Estimates from a network trained on simulations for materials that may not exist (not calculations).

Formula & Symmetry & Functional & Hole density of states mass [m_e] \\
\hline
CuGa2RhS5 & R3m & ML-r²SCAN+rVV10 & 4.0 \\
PbMnF$_{4}$ & Cmc2$_{1}$, no. 36 & ML-r²SCAN+U & 16.6 \\
BaCuSi4O10 & P4/ncc & ML-r2SCAN meta-GGA & 13.5 \\
Li$_{2}$MgMo$_{2}$O$_{8}$ & P$\bar{1}$, no. 2 & ML-r2SCAN meta-GGA & 8.2 \\
Cs$_{3}$Ce$_{3}$BiAu$_{4}$S$_{11}$ & Cc, no. 9 & ML-r²SCAN+rVV10 & 5.0 \\
Cs$_{2}$LiAlF$_{6}$ & Fm$\bar{3}$m, no. 225 & ML-r2SCAN meta-GGA & 19.3 \\
Mn7CrO16 & P2/m & ML-r²SCAN+U & 4.8 \\
Na$_{2}$CuO$_{2}$ & Immm, no. 71 & ML-r2SCAN meta-GGA & 8.5 \\